Estimates, from a fitted model

compound | ML-estimated Debye temperature θ_D [kelvin]
Dy5Al3Au = 243
Sr0.7Tb0.3 = 144
thallium tribromide (P6_3/m, hexagonal) = 103
Cu6Fe6C = 372
FeC2Cl2O2 = 229
TaPb0.2Mg0.8Se2 = 244
NCl5 = 162
Sr3Al2Au = 198
YbCdGa = 233
BaOs4P12 = 484
ZrSn4 = 263
ZrV2Pd2 = 269
Pr0.08Na0.92 = 154
ZnGa = 293
ordered ZnTe0.5S0.5 (P6_3mc, hexagonal) = 263
CaPd = 234
ZrCd2 = 245
GeNi2 = 339
Tm6SiO11 = 419
Sr2Si3Pd = 326
BaBiSeO = 185
LaFePO0.92F0.08 = 361
InTe2I = 135
Ca0.56Sr0.44Cu3P = 307
MnAs0.8P3.2 = 622
Zr3Er5Co16As12 = 367
Ba0.95Ca0.05N2 = 274
GdPIr = 259
SrCoP3 = 405
ZrSi2Pt4 (P4_2/mnm, tetragonal) = 271
Fe2.99Al0.01SiO = 498
LaPtAl = 212